Note: every value here is a machine-learned estimate of the named method's result; none was calculated or measured. Some random noise has been added.

The pair binding energy for the Fe_Si substitutional defect in the first coordination shell of one vanadium atom in an interstitial position in SiGe, ordered as zinc blende (the real alloy is random) (remark: all defects neutral), according to surrogate HSE06, is 2.5 eV.
The table lists the surrogate r2SCAN segregation energy (dopant energy at the best interface site minus that inside the semiconductor) for amorphous PrYO3 on Ge(001) with one B atom in place of a host Ge atom at the interface (remark: an idealized interface; a learned potential made the glass) as -2.17 eV.
Density functional theory with surrogate HSE06 puts the association energy (energy released on pairing, with all species neutral) for the nearest-neighbour configuration of the In-on-Si substitution and Cd on the Si sublattice in SiGe at 0.4 eV.
Property: binding energy (drop in energy from two distant neutral defects to one neutral pair); system: Zr at a site normally held by Ge directly beside one Ru atom in place of a host Ge atom in SiGe, ordered as zinc blende (the real alloy is random); surrogate HSE06 value: 0.88 eV.
System: the Nb interstitial at an interface site in the Cr3Si (A15)/Si(110) stack (remark: an idealized interface); functional: surrogate r2SCAN; dopant segregation energy (positive if the dopant prefers the semiconductor interior to every interface site): -2.0 eV.
In surrogate r2SCAN, the energy of segregation (dopant at the optimal interface site minus dopant in the semiconductor) associated with P on the Ge sublattice at the interface of Ge(110) with an overlayer of NiSi (MnP type) (remark: an idealized interface) is -1.41 eV.
Based on surrogate HSE06, the binding energy (neutral pair relative to its separate neutral parts, positive if bound) for the nearest-neighbour configuration of the Pd_i defect and an extra Cu atom between lattice sites in rhombohedral LaAlO3 is estimated at 0.9 eV.
In the surrogate r2SCAN description of the interface between NiAl(110) and CoSi2(111) (fluorite structure) containing Cl impurities at 9.2e14 cm⁻² (remark: not checked against measurements), the relaxed work of adhesion is 0.2 J/m2.
With exchange and correlation described by surrogate r2SCAN, the bulk-to-interface transfer energy (dopant energy at the best interface site minus that in the semiconductor) for one F atom in an interstitial position at the interface of YCu2 (relaxed from COD 2310298) on Si(111) (remark: an idealized interface) is -1.8 eV.
The film-substrate work of separation (including relaxation, with the impurity remaining on the surface where it is more stable) obtained with surrogate r2SCAN+rVV10 for the TiN(001)/rutile-type OsO2(110) interface with O at 1/3 monolayer coverage (remark: this method has passed no lab check, and failed one on pairs that react) is about 3.3 J/m².
The value we adopt for the surrogate r2SCAN segregation energy of Sn substituting for Ge at the boundary between Ge(001) and a film of YPd3 (remark: an idealized interface) is -0.05 eV.
In the case of a complex of Na at an interstitial site and substitutional B on the Y site at nearest-neighbour separation in bixbyite Y2O3, the neutral complex binding energy from surrogate HSE06 is 2.46 eV.
For a system consisting of the TiN(001)-on-BaO-ended cubic perovskite-type BaTiO3(001) interface carrying H at a coverage of 0.44 ML (remark: this method failed a lab check: a work of adhesion's change between two substrates), the surrogate r2SCAN+rVV10 work of adhesion (energy per area to part the interface into relaxed surfaces, leaving the impurity where the energy is lower) is 0.32 J/m2.
Going by surrogate HSE06, the neutral binding energy (referenced to the two isolated neutral defects, positive if pairing is favoured) for the 1NN complex of F at a site normally held by As with vanadium substituting for In in InGaAs2 (P-4m2) should be 0.7 eV.
The surrogate HSE06 data give the association energy (energy released on pairing, with all species neutral) for Re at a site normally held by Ge and a single Br atom replacing Si in adjacent positions in the SiGe (F-43m) lattice as about 1.9 eV.
